Surrogate-model predictions

According to estimated r2SCAN+rVV10, a film of MnAl(001) on AlInN₂(010) [wurtzite (10-10)] (remark: this method failed a lab check: work of separation) has a W_sep of 2.69 J/m^2.

According to estimated r2SCAN+rVV10, a film of Cu₃Al(100) on BaMg₂As₂(0001) (remark: this method failed a lab check: work of separation) has a W_sep of 1.17 J/m^2.

According to estimated r2SCAN+rVV10, a film of CaSb₂O₆(112̄0) on CdCl₂(0001) has a W_sep of 0.24 J/m^2.

According to estimated r2SCAN+rVV10, a film of TiRe(110) on La₂BiO₂(101) has a W_sep of 2.14 J/m^2.

According to estimated r2SCAN+rVV10, Pm-3m Pd3Sn(110) on F-43m LiAlSi(110) (remark: this method failed a lab check: work of separation) has a W_sep of 2.85 J/m^2.

At the estimated r2SCAN+rVV10 level, the interface between AgMg(110) and SrSnO₃(001) (orthorhombic perovskite structure) (remark: this method failed a lab check: a work of adhesion's change between two substrates) shows a W_sep of 2.02 J/m^2.

According to estimated r2SCAN+rVV10, Cmcm Fe3Al2Si4(010) on P42/mnm TaO2(100) has a W_sep of 1.55 J/m^2.

At the estimated r2SCAN+rVV10 level, a film of TaN(112̄0) (P6̄2m) on PaAs₂(001) shows a W_sep of 1.38 J/m^2.

According to estimated r2SCAN+rVV10, Fm-3m Co2MnGa(110) on Pm-3m TaIr3(100) has a W_sep of 5.39 J/m^2.

At the estimated r2SCAN+rVV10 level, a film of hexagonal La(0001) on Co₂MnGa(110) shows a W_sep of 2.99 J/m^2.

At the estimated r2SCAN+rVV10 level, a film of TaRu(111) on Hf₅Ge₃(101̄0) shows a W_sep of 4.47 J/m^2.

At the estimated r2SCAN+rVV10 level, a film of VB(010) on Cu₂ZnSiS₄(010) (remark: this method failed a lab check: work of separation) shows a W_sep of 2.02 J/m^2.